Au(100)/1L PbI2 contact by ML-r²SCAN+rVV10 => work per unit area to rigidly separate the interface 0.44 J/m^2
monolayer MoS2 on Nb(110) by ML-r²SCAN+rVV10 => work per unit area to rigidly separate the interface 2.29 J/m^2
IrTe2/1L MoSSe (S side down) contact by ML-r²SCAN+rVV10 => work per unit area to rigidly separate the interface 0.32 J/m^2
monolayer MoSSe (S side down) on ZrC(100) by ML-r²SCAN+rVV10 => work per unit area to rigidly separate the interface 0.64 J/m^2
Ga(010)/1L HfSe2 contact by ML-r²SCAN+rVV10 => work per unit area to rigidly separate the interface 0.61 J/m^2
NiAl(110)/1L Sb2Te3 contact by ML-r²SCAN+rVV10 => work per unit area to rigidly separate the interface 1.02 J/m^2
monolayer TiS3 on As(0001) by ML-r²SCAN+rVV10 => work per unit area to rigidly separate the interface 0.32 J/m^2
Zn(0001)/1L antimonene contact by ML-r²SCAN+rVV10 => work per unit area to rigidly separate the interface 0.47 J/m^2